# Neural-network predictions for possibly hypothetical materials (not first-principles results)

With ML-DFT (r2SCAN), we obtain for triclinic Zr$_{4}$WAuN$_{2}$O$_{3}$ [P$\bar{1}$, #2] a shear modulus of elasticity of 82 GPa.
Calculations on tetragonal NdY$_{6}$Mg$_{6}$Zn$_{6}$Au$_{4}$ [P4/nmm, #129] with ML-DFT (r2SCAN) yield a formation energy of -0.52 eV atom⁻¹.
Calculations on monoclinic MnOF$_{3}$ [C2/c, #15] with ML-r2SCAN+U yield a shear modulus of elasticity of 16.9 GPa.
Calculations on SO(AsO4) [P21] with ML-r2SCAN+U+rVV10 yield a formation energy of -1.19 eV atom⁻¹.
With ML-DFT (r2SCAN), we obtain for monoclinic K$_{5}$IrO$_{6}$ [C2/m, #12] a formation energy of -1.33 eV atom⁻¹.
Calculations on a Ni atom occupying a Mg lattice site (Ni$_{Mg}$) in rhombohedral BaMg$_{3}$(SnO$_{3}$)$_{4}$ [R32, #155] with ML-r2SCAN with HSE06 band edges (remark: further charges may be stable) yield a (0/-1) defect level above the top of the valence band of 4.38 eV.
With ML-DFT (r2SCAN), we obtain for Zn2Pt2SeSO12 [P-4m2] an estimated energy gap of 1.24 eV.
Calculations on the AlP/Ga$_{0.75}$In$_{0.25}$P heterojunction, coherently strained to (001)-oriented GaAs with ML-HSE06+SOC (remark: this method failed a lab check) yield a CBO (second layer relative to the first layer) of 0.55 eV.
With ML-DFT (r2SCAN), we obtain for tetragonal In$_{5}$Al [P4/mmm, #123] a bulk modulus B$_{0}$ of 44.7 GPa.
With ML-r2SCAN+rVV10 with HSE06 band edges, we obtain for an InP (100)/BaPdS$_{2}$ (110) heterostructure a VBO (film relative to the substrate) of 0.52 eV.
With ML-DFT (r2SCAN), we obtain for Cd$_{3}$Ba deposited on a-Al$_{2}$O$_{3}$ (remark: a learned potential made the glass) an unrelaxed work of adhesion of 1.39 J/m^2.
With ML-r2SCAN+U and HSE06, we obtain for triclinic SnTiO$_{3}$ [P1, #1] a static dielectric constant ε$_{0}$ of 35.3.
With ML-DFT (r2SCAN), we obtain for a tetragonal KAgPrNbO$_{5}$(101) slab [P4/nmm, #129] (from the bulk band edges) (remark: 4f levels left out) an ionisation energy of 4.21 eV.
With ML-HSE06+SOC, we obtain for the MgSe$_{0.1875}$S$_{0.8125}$/Al$_{0.625}$Ga$_{0.375}$As$_{0.75}$Sb$_{0.25}$ heterojunction, coherently strained to (110)-oriented Al$_{0.3125}$Ga$_{0.6875}$P (remark: this method failed a lab check) a CBO (second layer relative to the first layer) of -0.27 eV.
Calculations on ZnTiO$_{3}$ (0001) contacted by Ti (0001) with ML-r2SCAN+rVV10 with HSE06 band edges (remark: this method failed a lab check) yield an n-type Schottky barrier height of 0.53 eV.
With an ML model of the study of adsorption in HSE06+D4 (starting from r2SCAN's structures), we obtain for a tetragonal Ta$_{4}$Re$_{6}$B$_{2}$W$_{5}$C$_{3}$(102) slab [P4/mmm, #123] an energy of adsorption of nitrogen from D4-corrected HSE06 of -2.32 eV.